Surrogate-model predictions

α-Ti3SiC2(0001) grown on orthorhombic ZrPtGe(001) | ML-predicted r2SCAN+rVV10 | work of separation: 4.44 J/m²
tetragonal HfSiS(001) grown on cubic LaPt2(100) | ML-predicted r2SCAN+rVV10 | work of separation: 1.39 J/m²
B2 TbZn(100) grown on cubic BAs(110) | ML-predicted r2SCAN+rVV10 (remark: this method failed a lab check: work of separation) | work of separation: 2.76 J/m²
hexagonal Sc5Si3(10-10) grown on face-centered cubic Al(100) | ML-predicted r2SCAN+rVV10 | work of separation: 2.57 J/m²
orthorhombic CaAg(010) grown on CsCl-type ErMg(100) | ML-predicted r2SCAN+rVV10 | work of separation: 1.38 J/m²
Fm-3m LaH2(111) on Fm-3m ScS(100) | ML-predicted r2SCAN+rVV10 | work of separation: 0.87 J/m²
Ag(001)/SrSnO3(001) interface | ML-predicted r2SCAN+rVV10 (remark: this method failed a lab check: a work of adhesion's change between two substrates) | work of separation: 1.18 J/m²
β-Co(110) grown on tetragonal Pr2O2Te(101) | ML-predicted r2SCAN+rVV10 (remark: this method failed a lab check: work of separation) | work of separation: 1.53 J/m²
Pm-3m NiAl(110) on Fm-3m YH2(110) | ML-predicted r2SCAN+rVV10 | work of separation: 1.87 J/m²
trigonal Li2CeP2(0001) grown on trigonal BaMg2Sb2(0001) | ML-predicted r2SCAN+rVV10 | work of separation: 0.65 J/m²
trigonal Ag2F(10-10) grown on tetragonal CrO2(110) | ML-predicted r2SCAN+rVV10 | work of separation: 1.59 J/m²
cubic V3Sb(100) grown on rock-salt NbN(100) | ML-predicted r2SCAN+rVV10 | work of separation: 2.98 J/m²
B1 ErAs(100) grown on orthorhombic RuAs2(010) | ML-predicted r2SCAN+rVV10 (remark: this method failed a lab check: work of separation) | work of separation: 1.11 J/m²
tetragonal InGaP2(100) [zincblende (110)] grown on cubic AlP(100) | ML-predicted r2SCAN+rVV10 | work of separation: 1.25 J/m²
Pa-3 PtAs2(100) on R-3m KLaS2(10-14) | ML-predicted r2SCAN+rVV10 | work of separation: 0.65 J/m²
Pm-3m Pd3Sn(111) on P-6m2 MoP(0001) | ML-predicted r2SCAN+rVV10 | work of separation: 3.91 J/m²